Estimates for ideal, clean interfaces

Fm-3m Rh(111) on Pbcn W2C(010)
functional: surrogate r²SCAN+rVV10
work of separation: 5.51 J/m²

cubic BaNbO₃(110)/trigonal CaZn₂P₂(0001) interface
functional: surrogate r²SCAN+rVV10
remark: this method failed a lab check: work of separation
work of separation: 0.74 J/m²

tetragonal TlInSe₂(100)/tetragonal AgAlSe₂(101) interface
functional: surrogate r²SCAN+rVV10
work of separation: 0.38 J/m²

rhombohedral RbNdS₂(0001)/cubic BeSe(110) interface
functional: surrogate r²SCAN+rVV10
work of separation: 0.21 J/m²